Estimates, from a fitted model

For each compound: ML-estimated static dielectric constant; ML-estimated energy gap [electron volts]
CaSiGeS5: 12.3 3.2
Y5Mg3Se4NO5: 14.1 3.2
BSO3: 4.81 6.3
Ba2Tm2S5: 14.9 2.9
CoH3: 17.9 2.0
SmSbO3: 15.7 3.1
AgTa0.2Nb0.8O3: 209 2.8
LiNbFeO4: 17.3 1.8
GaH6ClO4 [C2/c]: 5.6 6.1
Pt0.9Mn0.1Tm2S4 [Fd-3m]: 14.9 1.4
ErCa4Fe3O10: 19.6 2.2
Ba1.8Ca0.2YNbCe0.016O6.032: 43.6 3.8
BiSF5: 15.3 4.1
Ba2CoSi2S7: 9.5 2.7
KVRe3O9: 20.8 0.50
Ba3Ga4O9: 12.5 4.5